Machine-learning estimates, not calculations

NiAs(10-10)/BaCeO₃(001) interface / estimated r2SCAN+rVV10 (remark: this method failed a lab check: work of separation) / separation work: 0.89 J/m2
Ti₂C(111)/IrSi(010) interface / estimated r2SCAN+rVV10 / separation work: 5.16 J/m2
ErMg(100)/YB₁₂(100) interface / estimated r2SCAN+rVV10 / separation work: 3.84 J/m2
SrMg(100)/ScS(100) interface / estimated r2SCAN+rVV10 / separation work: 0.86 J/m2
Sr(111) on Ta2Si(112) (CuAl2 structure) / estimated r2SCAN+rVV10 (remark: this method has passed no lab check, and failed one on pairs that react) / ideal work of separation (W_sep): 1.91 J/m2
VTc(100)/Fe₂B(101) interface / estimated r2SCAN+rVV10 / separation work: 4.92 J/m2
P213 RhSi(110) on I4/mcm Zr2Ni(110) / estimated r2SCAN+rVV10 / separation work: 4.16 J/m2
NbP(001)/IrAs₃(110) interface / estimated r2SCAN+rVV10 (remark: this method failed a lab check: work of separation) / separation work: 3.4 J/m2